These calculated values have been blurred a little, so none is exact

Formula & Space group & Case & Functional & Remark & Result \\
\hline
alpha-Al2O3 & R-3c & Si on Al's site next to interstitial H & approximate HSE06 & - & binding energy (positive if they attract) (Si_Al(+1) + H_i(+1) → Si_Al–H_i(+2)) -0.44 eV \\
HfSiO$_{4}$ & I4$_{1}$/amd & pair made of substitutional P on the Si site and an interstitial H atom (P$_{Si}$–H$_{i}$) & approximate HSE06 & the host may rearrange around P_Si–H_i(-6); some electrons of P_Si–H_i(-6) may be the host's own; P_Si–H_i(-6) may not be converged; some electrons of P_Si(-5) may be the host's own; P_Si(-5) may not be converged & binding energy (positive if they attract) (P_Si(-5) + H_i(-1) → P_Si–H_i(-6)) 0.15 eV \\
ordered Hf$_{0.5}$Zr$_{0.5}$O$_{2}$ & Pc & pair made of substitutional Al on the Hf site and substitutional N on the O site (AlHf–NO), an ordered alloy & approximate HSE06 & the host may rearrange around Al_Hf–N_O(+6); Al_Hf–N_O(+6) may not be converged; Al_Hf–N_O(+4) has rearranged away from the named sites & transition level above valence band (+6/+4) 0.62 eV \\
low quartz (SiO$_{2}$) & - & pair made of substitutional Sn on the Si site and an interstitial H atom (Sn$_{Si}$–H$_{i}$) & approximate HSE06 & - & transition level above valence band (+1/0) 4.38 eV \\
wurtzite GaN & - & pair made of substitutional In on the Ga site and interstitial N (In$_{Ga}$–N$_{i}$) & approximate HSE06 & - & binding energy (positive if they attract) (In_Ga(0) + N_i(+2) → In_Ga–N_i(+2)) -0.1 eV \\
HfO2 & Pca21 & C on O's site next to Ta on Hf's site & approximate HSE06 & - & transition level above valence band (-1/-3) 5.57 eV \\
sphalerite-type CdTe & - & pair made of substitutional In on the Cd site and an interstitial H atom (In$_{Cd}$–H$_{i}$) & approximate HSE06 & - & binding energy (positive if they attract) (In_Cd(+1) + H_i(-1) → In_Cd–H_i(0)) 0.97 eV \\
c-Si & - & substitutional N impurity (NSi) & approximate HSE06 & - & transition level below conduction band (0/-1) 0.69 eV \\